Machine-learning estimates, not calculations

| formula | symmetry | system | method | remark | result |
|---|---|---|---|---|---|
| bixbyite Y2O3 | - | Ca in place of one Y atom paired with K on the Y site | ML-HSE06 | - | charge-neutral pair binding energy 0.9 eV |
| wurtzite BeO | - | oxygen vacancy next to an extra, interstitial iron atom | surrogate HSE06 | shallow levels aren't counted | transition level above valence band (0/-1) 7.34 eV |
| AlAs | F-43m | migration of interstitial molybdenum, zinc-blende, charge 0 | ML-estimated r2SCAN | - | migration barrier 1.47 eV |
| zinc-blende GaP | - | nearest-neighbor pair of selenium on the phosphorus site and fluorine at a phosphorus site | ML-predicted HSE06 | shallow levels aren't counted | distance of the +3/+1 level below the conduction band 1.69 eV |
| bulk 2H-MoS2 | - | Nb_Mo-C_i complex | ML-estimated HSE06 | - | charge-neutral pair binding energy 1.59 eV |
| α-quartz SiO2 | - | Re occupying one Si site in the first coordination shell of the Lu_Si substitutional defect | ML-predicted HSE06 | - | binding energy (attraction positive) for Lu_Si(-1) + Re_Si(+1) → Lu_Si–Re_Si(0) 1.31 eV |
| 4H-SiC | P63mc | substitutional Te on the C site next to I at a site normally held by Si | ML-estimated HSE06 | - | energy released by the reaction I_Si(+1) + Te_C(0) → I_Si–Te_C(+1) 1.48 eV |
| hafnon (HfSiO4) | - | Ga_O-Y_Si pair | estimated HSE06 | shallow levels aren't counted | transition level below conduction band (+5/+4) 7.21 eV |
| c-In2O3 | - | substitutional Sc on the In site directly beside an extra Li atom between lattice sites | ML-predicted HSE06 | - | energy gain upon Sc_In(0) + Li_i(+1) → Sc_In–Li_i(+1) 0.1 eV |
| 2H-WSe2 | P63/mmc | complex of Na at a W site and substitutional Re on the W sublattice | ML-estimated HSE06 | shallow levels aren't counted | transition level above valence band (0/-1) 0.42 eV |
| monoclinic HfO2 | P21/c | Ca on Hf's site next to interstitial N | ML-HSE06 | shallow levels aren't counted | E(-3/-5) − E_VBM 4.14 eV |
| monoclinic ZrO2 | - | complex of the Fe_i defect and an interstitial H atom at nearest-neighbour separation | estimated HSE06 | - | binding energy at E_F = the host's own trapped hole's level -0.43 eV |
| zinc-blende GaAs | - | Nb-on-Ga substitution and one Ge atom in place of a host Ga atom side by side | estimated HSE06 | shallow levels aren't counted | thermodynamic charge transition level (+2/+1) from the valence band 0.42 eV |
| SnO | P4/nmm | +2 state of interstitial Mn, tetragonal | surrogate HSE06 | - | diffusion barrier 0.62 eV |
| Sc2O3 | Ia-3 | mobile interstitial As carrying total charge +3, bixbyite | surrogate HSE06 | - | long-range migration barrier 1.97 eV |
| B4 ZnO | - | Hf on Zn's site next to N on O's site | ML-estimated HSE06 | shallow levels aren't counted | +2/+1 thermodynamic level below the CBM 2.44 eV |